RbLi8NSe3 in Pm-3m | ML-r2SCAN | hole effective mass mp*: 1.49 m_0
H10C15Br2N3Cl3 in Pca21 | ML-r²SCAN+rVV10 | hole effective mass mp*: 5.9 m_0